Machine-learning estimates, not calculations

{"formula": "bcc W", "case": "substitutional Ge on the W sublattice diffusing with a W vacancy", "xc": "ML-estimated r2SCAN", "migration energy [eV]": 2.17}
{"formula": "monoclinic ZrO2", "case": "Co in interstitial configuration, q = 0", "xc": "ML-predicted r2SCAN", "migration barrier [eV]": 2.05}
{"formula": "SiO2", "case": "N atom at an interstitial site with charge +1, α-quartz", "xc": "ML-r2SCAN", "rate-limiting migration barrier [eV]": 1.47}
{"formula": "ZnTe", "sg": "F-43m", "case": "Ta in interstitial configuration carrying total charge +1, zinc-blende", "xc": "ML-estimated r2SCAN", "migration barrier [eV]": 1.26}